Predictions of a model fitted to DFT for materials that may not exist (not first-principles results).

When NaLiSnAs2 in C2/m, monoclinic is calculated with ML-r²SCAN+rVV10, the electron effective mass m* is 0.136 m_e.
When RbBiP2S6 in Cm, monoclinic is calculated with ML-r²SCAN+rVV10, the electron effective mass m* is 1.16 m_e.
When AgInTeS in I212121 is calculated with ML-r²SCAN+rVV10, the electron effective mass m* is 0.105 m_e.
We ran ML-DFT (r2SCAN) on Rb2ReO2F4 in Cmc2_1, orthorhombic and found that its electron effective mass m* is 16.8 m_e.
We ran ML-DFT (r2SCAN) on Zn2Hg4Pb3F24 in P-1, triclinic and found that its electron effective mass m* is 0.50 m_e.
We ran ML-r²SCAN+rVV10 on SiSnAs8S16 in F-43m and found that its electron effective mass m* is 0.33 m_e.
When RbLiBrCl in Cmcm, orthorhombic is calculated with ML-r²SCAN+rVV10, the electron effective mass m* is 0.41 m_e.
When CuMgP2O7 in P2_1/c, monoclinic is calculated with ML-DFT (r2SCAN), the electron effective mass m* is 27.2 m_e.